Surrogate-model predictions

F-43m LiZnP(110) on R-3c AlF3(10-14) / ML-estimated r²SCAN+rVV10 / ideal work of separation (W_sep) 0.9 J/m2
orthorhombic IrGe (011)/cubic MgS (100) interface / ML-estimated r²SCAN+rVV10 (remark: this method failed a lab check: work of separation) / ideal work of separation (W_sep) 0.76 J/m2
orthorhombic YGe (001)/hexagonal MoSe₂ (0001) interface / ML-estimated r²SCAN+rVV10 (remark: this method failed a lab check: work of separation) / ideal work of separation (W_sep) 0.7 J/m2
rhombohedral Ni₃Se₂ (011̄2)/orthorhombic KAuO₂ (011) interface / ML-estimated r²SCAN+rVV10 (remark: this method failed a lab check: work of separation) / ideal work of separation (W_sep) 0.34 J/m2